Estimates, from a fitted model

Columns: ML-estimated volume per atom [Å³]; ML-estimated Young's modulus [GPa]; ML-estimated formation energy [eV/atom]
HoAlO4 = 10.70, 249, -3.19
Ir₂Cu₂F = 12.85, 176, -0.43
MnHOBr = 15.75, 38.7, -1.41
Eu9Br12ClO3 = 27.4, 44.7, -2.66
SnP2H18C6O2F4 = 10.14, 13.2, -0.59
BaZnGe₂O₆ = 14.11, 102, -2.27
Hg(ScS₂)₂ = 21.9, 70, -1.62
NaAg₂AsS₄ = 22.7, 33.2, -0.39
BaMn₂Sb₄F₂₀ = 15.46, 41.3, -2.71
CuP2O4 = 13.33, 44.5, -1.84
KH9Se5 = 18.64, 11.9, -0.24
As2O0.8Se0.2 = 21.3, 42.8, -0.55
Rb₂LiTiCl₆ = 25.5, 27.0, -2.14
SrSm₂Gd₂O₇ = 15.09, 162, -3.67
NbAu₃Al₇ = 16.67, 150, -0.41
Al₂Cu₀.₀₃Zn₀.₉₇O₄ = 9.45, 275, -3.05
Cs₃BiAs₄BaO₁₄ = 18.79, 50.0, -1.88
CoVO4 = 11.34, 145, -1.88
Ag₃InAs₂ = 20.1, 59, -0.07
BaO₈PtV₂ = 14.70, 78, -2.18
BY3Cl2 = 22.2, 91, -1.57
HfVP = 15.03, 285, -1.12
Fe₂B₃H₈C₆ClO₆ = 12.23, 26.6, -0.86
Ho₄BC₂Cl₃ = 18.88, 92, -1.55
Fe₂Mn₂₁B₆ = 10.48, 255, -0.21
P4/nmm Sr₂CuFeO₃Se = 15.41, 115, -2.12
K₃Sr₃GaP₄ = 29.2, 44.4, -0.89
BCI₄N = 32.0, 14.3, 0.05
KScSe₂ = 25.8, 68, -1.84
Gd₂MgSiO₆ = 11.04, 229, -3.58
LiNiSnCd = 15.92, 96, -0.32
Sr₃LiSb₂O₉ = 12.79, 144, -2.54